Estimates, from a fitted model

# ML-estimated thermal conductivity λ [W/(cm K)]; ML-estimated Debye temperature [K]; ML-estimated enthalpy of formation from the elements [eV atom⁻¹]
Mg0.03Zn0.977Se0.945Sb0.049 = 0.060 270 -0.83
LiY0.6Lu0.4F4 = 0.0426 390 -4.05
K2Al = 0.242 150 0.04
Li1.94Na0.06O = 0.097 900 -2.05
Sr2BeCl6 = 0.0103 240 -2.51
ZnZrS3 = 0.0184 290 -1.46
NaPLi2 = 0.0409 530 -0.69
Y0.17Yb0.83PO4 = 0.0453 500 -3.28
Cd0.81Be0.19S = 0.0310 250 -0.83
potassium calcium fluoride (KCaF3) = 0.0444 420 -3.74
Ba0.61Pb0.39HfO3 = 0.0231 410 -3.32
Tb3GaSe6 = 0.0101 230 -1.78
ZnSbSe3 (space group R-3) = 0.0097 180 -0.41
YNi5As3 = 0.052 370 -0.63
ZnSeS3 = 0.0150 230 -0.35
Li2Si0.03Ti0.97TeO6 (space group R3) = 0.0342 590 -2.24
GaTi4Te8 = 0.0102 210 -0.79
Cs0.1Rb0.9AuS2 = 0.0078 140 -0.63
LiFe0.89Lu0.11F4 = 0.0307 430 -2.91
Si3AsH3SO13 = 0.0239 480 -2.04
LiK2BF6 = 0.0159 340 -3.23
MgSiN2Yb0.016Lu0.004O0.03 = 0.182 860 -1.42
Sc0.8Yb1.2Si2O7 = 0.0439 540 -3.51
SrFeBO4 = 0.0464 450 -2.60